cubic CoPd4Te8 in F-43m by ML-DFT-r2SCAN -> B/G 3.2
triclinic MgSc5In5Cu3 in P-1 by ML-DFT-r2SCAN -> B/G 1.9
tetragonal TeFe9Si2 in P4/mmm by ML-DFT-r2SCAN -> B/G 2.4
rhombohedral Sc2AuSn3 in R-3m by ML-DFT-r2SCAN -> B/G 3.0
CoNbMo in P321 by ML-DFT-r2SCAN -> B/G 2.4
W7In5 in C2/m by ML-DFT-r2SCAN -> B/G 2.2
hexagonal Sr6HfZn3Sb2Au6 in P-6m2 by ML-DFT-r2SCAN -> B/G 2.4
Sn3Pt4Si2 in P312 by ML-DFT-r2SCAN -> B/G 2.9
rhombohedral La2SiZn16 in R3m by ML-DFT-r2SCAN -> B/G 1.6
orthorhombic Al5P3Se3 in Pmm2 by ML-DFT-r2SCAN -> B/G 1.7
monoclinic PdGeTe4 in C2/m by ML-r2SCAN+rVV10 -> B/G 2.4
orthorhombic Hg2ZnSe2S in Cmc2_1 by ML-r2SCAN+rVV10 -> B/G 3.5
monoclinic Fe3Ir4In2 in C2/m by ML-DFT-r2SCAN -> B/G 2.7
NaZn13-type LaCu13 by ML-DFT-r2SCAN -> B/G 3.0
monoclinic Nb4BSe5 in C2/m by ML-DFT-r2SCAN -> B/G 1.3
monoclinic MnTa2Se2S2 in C2/m by ML-DFT-r2SCAN -> B/G 1.9